# Neural-network predictions

Calculations on Sr2Fe2Ni3OF15 [P21] with ML-r2SCAN+U yield a hole mass of 20.4 m_e.